Machine-learning estimates, not calculations

beta-Ga2O3 (C2/m), C on O's site next to N on O's site by ML-estimated HSE06 → binding energy (positive if they attract) (Fermi level at the conduction band's bottom) 0.42 eV
theta-Al2O3 (C2/m), Cl on O's site next to Ga on Al's site by ML-HSE06 → binding energy (positive if they attract) (Cl_O(-1) + Ga_Al(0) → Cl_O–Ga_Al(-1)) 0.83 eV
alpha-quartz SiO2 (P3221), Sr on Si's site next to interstitial Li by ML-estimated HSE06 → binding energy (positive if they attract) (between neutral defects) 7.1 eV
ordered Hf0.5Zr0.5O2 (Pc), Ga-on-Zr substitution neighboring the Cr interstitial, alloy in an ordered configuration by ML-predicted HSE06 → binding energy (positive if they attract) (Ga_Zr(-1) + Cr_i(+3) → Ga_Zr–Cr_i(+2)) 1.42 eV
zinc(II) oxide (ZnO), Mo-on-Zn substitution neighboring a P-on-Zn substitution by ML-predicted HSE06 → binding energy (positive if they attract) (Fermi level at the valence band's top) -2.82 eV
4H-carborundum, Bi-on-Si substitution neighboring an In-on-C substitution by surrogate HSE06 → binding energy (positive if they attract) (Bi_Si(+1) + In_C(-1) → Bi_Si–In_C(0)) 0.83 eV
baddeleyite (zirconium oxide), Ba-on-Zr substitution neighboring a Ge-on-Zr substitution by estimated HSE06 → binding energy (positive if they attract) (between neutral defects) 1.46 eV
Si2N2O (Cmc21), In on Si's site next to a vacancy of N by surrogate HSE06 → binding energy (positive if they attract) (In_Si(-1) + v_N(-1) → In_Si–v_N(-2)) 0.43 eV